A machine-learned model estimated all of the following values to approximate the stated functional; they are not calculations or measurements. Some random noise has been added.

The ML-estimated r2SCAN prediction for the interface segregation energy (lowest-energy interface site minus semiconductor bulk site) of an interstitial Ni atom at the junction of TiN and Si(110) (remark: an idealized interface) is about -2.04 eV.
The ML-estimated r2SCAN+rVV10 value of the relaxed film-substrate work of separation for W(110)/IrO2(100) (rutile structure) with 8.3e14 O atoms per square centimetre between film and substrate (remark: this method has passed no lab check, and failed one on pairs that react) is about 1.85 J/m2.
The ML-estimated r2SCAN value of the interfacial segregation energy (energy at the preferred interface site, taking the semiconductor interior as zero) for a single Na interstitial at the buried interface of Tl-covered Si(001) (remark: an idealized interface) is -1.8 eV.
Using ML-estimated HSE06, we find that the neutral-pair binding energy for substitutional Ba on the B site immediately neighbouring the B vacancy in cubic BN is 3.20 eV.
Method: ML-estimated r2SCAN+rVV10; property: interfacial work of separation (both surfaces relaxed, impurity retained by the one that binds it more strongly); structure: an overlayer of Ga(010) on Ta-ended tungsten carbide-type TaN(10-11) with 8.2 atoms of B per square nanometre at the buried interface (remark: this method has passed no lab check, and failed one on pairs that react); value: 2.9 J/m2.
Q: What is the ML-estimated HSE06 pair stabilization energy (energy saved by combining two neutral defects into a neutral complex) for a substitutional Zn atom with Be substituting for Si as its nearest neighbour in silicon? A: about 1.0 eV.
For the complex formed when the Hf interstitial joins the dopant-decorated vacancy Mg2V in silicon, ML-estimated HSE06 gives the sequential binding energy (energy with which the preformed neutral cluster holds one further neutral interstitial) as 2.1 eV.
The ML-estimated r2SCAN+rVV10 number for the relaxed work of separation of a layer of TiN(001) on a substrate of B-ended CuAl2-type Ta2B(001) with B at 0.41 monolayer coverage sandwiched between them (remark: this method has passed no lab check, and failed one on pairs that react) is about 3.6 J/m2.
If you need the association energy (energy released on pairing, with all species neutral) for a complex of a single Zr atom replacing Si and B at an interstitial site at nearest-neighbour separation in Si (Fd-3m), ML-estimated HSE06 gives 3.6 eV.
For a pair of adjacent defects in Si (Fd-3m) comprising B at an interstitial site and Y on the Si sublattice, we find the ML-estimated HSE06 binding energy (neutral pair relative to its separate neutral parts, positive if bound) to be 4.0 eV.
The predicted relaxed work of separation (cost per unit area of detaching the film, with the impurity on the more favourable face) for TiSi2(001) (C49 structure) covered first with a sheet density of 8.4e14 Zr atoms per cm² and then with TiN(001) (remark: not checked against measurements), using ML-estimated r2SCAN, is 2.0 J/m2.
Entry for interstitial Na added to a monovacancy with three Mg substituted in its first shell in Ge (Fd-3m): ML-estimated HSE06 trap binding energy (last interstitial only, all species neutral, positive if trapped) = 1.56 eV.
For β-Ga2O3 with the C-on-O substitution sitting right next to substitutional Co on the Ga site, ML-estimated HSE06 gives the neutral binding energy (referenced to the two isolated neutral defects, positive if pairing is favoured) as -0.04 eV.
Within ML-estimated HSE06, the binding energy (energy released when two neutral defects form a neutral pair) for a pair of adjacent defects in Y2O3 (Ia-3) comprising interstitial Nb and an interstitial Co atom comes to about 1.3 eV.
The short answer is that the ML-estimated HSE06 pair binding strength (energy by which the neutral pair lies below its separate neutral constituents) for the Mo_i defect with W substituting for Si as its nearest neighbour in silicon is 2.1 eV.
Evaluating the neutral-pair binding energy (positive when the pair is more stable than its separate neutral parts) for Mn substituting for Ge and one vanadium atom in an interstitial position side by side in germanium with ML-estimated HSE06 gives 3.1 eV.
ML-estimated HSE06 puts the neutral-pair binding energy for the nearest-neighbour configuration of Li at a site normally held by Ga and substitutional Hf on the Ga site in GaP (F-43m) at about 2.39 eV.
